# Estimates from a network trained on simulations for materials that may not exist (not simulated directly)

Calculations on HfAl2Mn9 in R-3m with ML-r2SCAN yield a cohesive energy per atom of 3.59 eV/atom.